Machine-learning estimates, not calculations

crystal	functional	remark	interfacial work of separation [J/m^2]
P-3m1 TiSe2(0001) on P-421m BaS3(100)	surrogate r2SCAN+rVV10	this method failed a lab check: work of separation	0.28
Cmcm ZrTe5(010) on P-62m CaAgP(10-10)	surrogate r2SCAN+rVV10	this method failed a lab check: work of separation	0.83
Ir2P(110) [Fm-3m]/BaMoO3(110) [Pm-3m]	surrogate r2SCAN+rVV10	-	2.02
CuAu(001) [P4/mmm]/SrMg(100) [Pm-3m]	surrogate r2SCAN+rVV10	-	2.66